ML estimates for possibly hypothetical materials (not simulated directly)

According to ML-HSE06 on a learned potential's paths, O diffusion via vacancies in pyrochlore Ru₂Y₂O₇ (ion charge: -2, path: the easiest) has a migration barrier of 0.72 eV.